# Estimates from a network trained on simulations for real and hypothetical materials (not simulated directly)

Within ML-r²SCAN, Zr$_{0.62}$B$_{0.2}$P$_{0.18}$ glass (remark: a learned potential made the glass; the modulus is about 15% above a fully relaxed glass's) is found to have a Young's modulus of 132 GPa.

Within ML-HSE, interstitial O in Bi3CuO5 (P21/m) (remark: further charges may be stable) is found to have a transition level above valence band (0/-1) of 0.61 eV.

the Al$_{0.25}$Ga$_{0.75}$As$_{0.875}$P$_{0.125}$/GaAs$_{1-x}$Sb$_x$ (x = 0.4375) heterojunction (substrate: AlAs(001)) was studied in ML-HSE06 + spin-orbit coupling (remark: this method failed a lab check), where its hole barrier from the first layer into the second equals -0.75 eV.

NaK2SF (P63/mmc) was studied in ML-r²SCAN+rVV10, where its estimated band gap equals 3.02 eV.